Estimates for ideal, clean interfaces

Fm-3m Al(110) on Pnma MoO3(100) by ML-predicted r²SCAN+rVV10 (remark: this method failed a lab check: work of separation) -> work of separation 2.19 J/m²
I4/m Nb4N5(001) on P63/mmc Hf(10-10) by ML-predicted r²SCAN+rVV10 -> work of separation 4.35 J/m²
hexagonal Ti₂InN(0001) on orthorhombic NiSi(111) by ML-predicted r²SCAN+rVV10 -> work of separation 4.52 J/m²
cubic LuMg(100) on tetragonal Sr₂TiO₄(001) by ML-predicted r²SCAN+rVV10 (remark: this method failed a lab check: work of separation) -> work of separation 2.47 J/m²
cubic HoTe(100) on rhombohedral CuAlO₂(011̄2) by ML-predicted r²SCAN+rVV10 (remark: this method failed a lab check: work of separation) -> work of separation 0.96 J/m²
Pm-3m MgPd(110) on P63/mmc WS2(0001) by ML-predicted r²SCAN+rVV10 (remark: this method failed a lab check: work of separation) -> work of separation 0.77 J/m²
P21/m NbSe3(10-1) on Fd-3m C(110) by ML-predicted r²SCAN+rVV10 (remark: this method failed a lab check: work of separation) -> work of separation 0.45 J/m²
I4/mmm WSi2(101) on P-3m1 MgO2H2(0001) by ML-predicted r²SCAN+rVV10 (remark: this method failed a lab check: work of separation) -> work of separation 0.46 J/m²